Output of a DFT surrogate for real and hypothetical materials (not simulated directly):

Compound	Symmetry	Case	Theory	Result
Co2AlP	P4/mmm	-	ML-r2SCAN	tensile modulus 238 GPa
In0.125Ga0.875As0.25Sb0.75/In0.5Al0.5Sb on Zn0.0625Cd0.9375Te(110)	-	-	ML-HSE06 with spin–orbit coupling	estimated band gap E_g of the first layer 0.08 eV
monoclinic ZrS₃(001) on cubic YN(100), coincidence cell 2	-	-	ML-r2SCAN+rVV10	interfacial dipole energy 1.4 eV
monoclinic Ni₂Ta₂O₇	P2₁/c	T = 300 K	ML-r2SCAN+U	100 × κ_C/(κ_P + κ_C) 7